# Learned estimates of DFT results for possibly hypothetical materials (not simulated directly)

crystal  space group  method  shear modulus [GPa]
KCu3F7  C2/c, monoclinic  ML-DFT-r2SCAN  23.8
Y6Ge3TeS2  C2/m  ML-r²SCAN+rVV10  47.5
Cs5SrBi2Sb  Pnma, orthorhombic  ML-r²SCAN+rVV10  5.9
PbTiO3  Pcca, orthorhombic  ML-DFT-r2SCAN  29.3
Ho2S3Si  Pmm2, orthorhombic  ML-DFT-r2SCAN  46.8
TiGa2Sn2  Ima2, orthorhombic  ML-DFT-r2SCAN  39.4
YBi5  P63/mmc, hexagonal  ML-DFT-r2SCAN  11.4
RaCa2Y3Tm3O12  P-1, triclinic  ML-r²SCAN+rVV10  72
K7Y2AgF14  P4/nmm  ML-DFT-r2SCAN  15.3
YSc2SiC  P4/mmm, tetragonal  ML-DFT-r2SCAN  85
TiCoZn2  I4/mmm, tetragonal  ML-DFT-r2SCAN  59
La6RuRhPt2  R3, rhombohedral  ML-DFT-r2SCAN  15.8